Machine-learning estimates, not calculations

Al on Ge's site next to Mg on Ge's site in diamond-cubic Ge [Fd-3m] was studied in ML-predicted hybrid DFT (HSE06), where its Eb (isolated defects minus complex) for neutral pair from neutral constituents equals -0.14 eV. Within ML-predicted hybrid DFT (HSE06), a pair made of Ce-site Si and Ce-site Nb in ceria (CeO2) (remark: shallow levels aren't counted) is found to have a (1+/0) defect level below the bottom of the conduction band of 0.33 eV. Within surrogate hybrid DFT (HSE06), a pair made of Sn-site Ti and O-site C in rutile tin dioxide [P42/mnm] is found to have an Eb (isolated defects minus complex) for C_O^4+ + Ti_Sn^0 → (C_O–Ti_Sn)^4+ of 0.89 eV. Within ML-DFT (r2SCAN), F hopping between interstitial positions in fcc iridium [Fm-3m] is found to have a migration barrier of 1.35 eV. As on C's site next to interstitial Li in C [Fd-3m] was studied in ML-hybrid DFT (HSE06), where its Eb (isolated defects minus complex) for As_C^1+ + Li_i^0 → (As_C–Li_i)^1+ equals 1.02 eV. The Ag–vacancy pair in diamond cubic silicon was studied in estimated hybrid DFT (HSE06) (remark: shallow levels aren't counted), where its (1−/2−) defect level above the top of the valence band equals 1.1 eV. A pair made of a Cl interstitial defect and N-site S in wurtzite gallium nitride [P63mc] was studied in surrogate hybrid DFT (HSE06) (remark: shallow levels aren't counted), where its (1+/0) defect level above the top of the valence band equals 1.96 eV. Within estimated hybrid DFT (HSE06), a pair made of B-site Y and N-site O in cubic boron nitride (BN) [F-43m] (remark: shallow levels aren't counted) is found to have a (1+/0) defect level above the top of the valence band of 4.81 eV. A silicon–oxygen divacancy in hafnon (hafnium silicate) was studied in surrogate hybrid DFT (HSE06), where its Eb (isolated defects minus complex) for V_O^0 + V_Si^4- → (V_O–V_Si)^4- equals 0.67 eV. A pair made of Ge-site Ga and Ge-site Ca in alpha-quartz germanium dioxide was studied in ML-predicted hybrid DFT (HSE06), where its Eb (isolated defects minus complex) for Ca_Ge^0 + Ga_Ge^1- → (Ca_Ge–Ga_Ge)^1- equals 0.92 eV. Within surrogate hybrid DFT (HSE06), Na on Hf's site next to interstitial N in monoclinic HfO2 [P21/c] is found to have an Eb (isolated defects minus complex) for Na_Hf^3- + N_i^1+ → (Na_Hf–N_i)^2- of 1.84 eV. Migration of the Nb_B–V_B pair in zinc-blende boron arsenide [F-43m] (q=+1) was studied in ML-DFT (r2SCAN), where its migration barrier equals 4.07 eV. Within ML-hybrid DFT (HSE06), a pair made of Si-site Ru and C-site In in 4H-silicon carbide (remark: shallow levels aren't counted) is found to have a (1−/2−) defect level below the bottom of the conduction band of 0.12 eV. Within surrogate hybrid DFT (HSE06), a pair made of a vanadium interstitial defect and a Ni interstitial defect in monoclinic zirconia is found to have an Eb (isolated defects minus complex) for Ni_i^1- + vanadium_i^1- → (Ni_i–vanadium_i)^2- of 0.61 eV. Within ML-predicted DFT (r2SCAN), migration of the Si_Zn–V_Zn pair in zinc-blende ZnSe [F-43m] (q=0) is found to have a migration barrier of 2.01 eV. Within ML-hybrid DFT (HSE06), a pair made of a Be interstitial defect and the N vacancy in wurtzite aluminum nitride (remark: shallow levels aren't counted) is found to have a (2+/1+) defect level above the top of the valence band of 2.76 eV. A pair made of Ga-site Sr and Sb-site Cl in zinc-blende gallium antimonide [F-43m] was studied in surrogate hybrid DFT (HSE06), where its Eb (isolated defects minus complex) for neutral pair from neutral constituents equals 1.59 eV. Re hopping between interstitial positions in bixbyite indium oxide [Ia-3] (q=+2) was studied in ML-estimated DFT (r2SCAN), where its migration barrier equals 1.73 eV. Within estimated hybrid DFT (HSE06), a pair made of a F interstitial defect and Al-site Cd in θ-alumina is found to have an Eb (isolated defects minus complex) for Cd_Al^1- + F_i^1- → (Cd_Al–F_i)^2- of -0.21 eV. Within surrogate hybrid DFT (HSE06), a pair made of O-site S and Sn-site Be in romarchite (tin monoxide) (remark: shallow levels aren't counted) is found to have a (0/1−) defect level above the top of the valence band of 0.58 eV. Within surrogate hybrid DFT (HSE06), Ga hopping between interstitial positions in wurtzite beryllium oxide [P63mc] (q=+3) is found to have a migration barrier of 1.68 eV. A pair made of O-site I and O-site F in cubic yttrium oxide was studied in ML-hybrid DFT (HSE06), where its Eb (isolated defects minus complex) for F_O^1+ + I_O^2+ → (F_O–I_O)^3+ equals -0.24 eV. A pair made of Mo-site Si and S-site F in molybdenite (molybdenum disulfide) [P63/mmc] was studied in ML-estimated hybrid DFT (HSE06) (remark: shallow levels aren't counted), where its (0/1−) defect level above the top of the valence band equals 0.34 eV. Within ML-estimated hybrid DFT (HSE06), a pair made of a Co interstitial defect and As-site Te in cubic gallium arsenide is found to have an Eb (isolated defects minus complex) for Te_As^1+ + Co_i^1+ → (Te_As–Co_i)^2+ of -0.36 eV. Within ML-DFT (r2SCAN), migration of the Sb_Ga–V_Ga pair in β-gallium oxide [C2/m] (q=-1) is found to have a migration barrier of 2.96 eV. A pair made of a H interstitial defect and a Cu interstitial defect in hexagonal lanthanum oxide [P-3m1] was studied in surrogate hybrid DFT (HSE06) (remark: shallow levels aren't counted), where its (3+/2+) defect level above the top of the valence band equals 1.75 eV. Within ML-hybrid DFT (HSE06), Cu on Si's site next to Na on Si's site in Si2N2O [Cmc21] (remark: shallow levels aren't counted) is found to have a (0/1−) defect level above the top of the valence band of 1.55 eV. Within surrogate hybrid DFT (HSE06), a pair made of interstitial O and a Cu interstitial defect in α-quartz silica [P3221] is found to have an Eb (isolated defects minus complex) for Cu_i^1+ + O_i^0 → (Cu_i–O_i)^1+ of 1.15 eV. Within ML-hybrid DFT (HSE06), a pair made of interstitial O and Hf-site Mg in monoclinic HZO (HfZrO4) [Pc] (ordered alloy structure) (remark: shallow levels aren't counted) is found to have a (1+/0) defect level above the top of the valence band of 0.84 eV. Within surrogate hybrid DFT (HSE06), a pair made of Si-site Mg and Si-site C in beta-silicon nitride [P63/m] (remark: shallow levels aren't counted) is found to have a (1−/2−) defect level above the top of the valence band of 1.99 eV.